{"formula": "B6P", "sg": "Cmce", "case": "neutral B vacancy, B-rich", "xc": "ML-r2SCAN+rVV10", "formation energy [eV]": 4.75}
{"formula": "monoclinic Pt1 S2 Te1 Y4", "sg": "P2/m", "case": "neutral tellurium vacancy, Te-rich", "xc": "ML-r²SCAN", "formation energy [eV]": 3.66}
{"formula": "hexagonal Mn1 O1 Se6 Y4", "sg": "P63mc", "case": "neutral oxygen vacancy, O-rich", "xc": "ML-r²SCAN", "formation energy [eV]": 6.70}
{"formula": "BaRh2Zn2", "sg": "Fddd", "case": "neutral Zn vacancy, Zn-rich", "xc": "ML-r²SCAN", "formation energy [eV]": 1.82}
{"formula": "BiAlSeCl4", "sg": "I-4", "case": "neutral Se vacancy, Se-rich", "xc": "ML-r2SCAN+rVV10", "formation energy [eV]": 1.72}
{"formula": "Pt5Zn3", "sg": "C2/c", "case": "neutral Zn vacancy, Zn-rich", "xc": "ML-r²SCAN", "formation energy [eV]": 1.91}
{"formula": "Sn2TiS4", "sg": "C2/m", "case": "neutral Sn vacancy, Sn-rich", "xc": "ML-r²SCAN", "formation energy [eV]": 1.44}
{"formula": "tetragonal Ge4 In2 Ir4 Sr1", "sg": "I-42m", "case": "neutral strontium vacancy, Sr-rich", "xc": "ML-r²SCAN", "formation energy [eV]": 3.68}
{"formula": "monoclinic Fe1 Mn5", "sg": "C2/m", "case": "neutral manganese vacancy, Mn-rich", "xc": "ML-DFT-LDA", "formation energy [eV]": 1.95}
{"formula": "monoclinic Mg3 Pt9 Sc1 Ti3", "sg": "C2/m", "case": "neutral magnesium vacancy, Mg-rich", "xc": "ML-r²SCAN", "formation energy [eV]": 2.42}
{"formula": "trigonal Al8 Li1 O18 Rb1 V2", "sg": "P-3m1", "case": "neutral oxygen vacancy, O-rich", "xc": "ML-r²SCAN", "formation energy [eV]": 5.15}
{"formula": "tetragonal Ga2 Li2 N2 Ni1 Rh1", "sg": "P4/mbm", "case": "neutral lithium vacancy, Li-rich", "xc": "ML-r²SCAN", "formation energy [eV]": 1.49}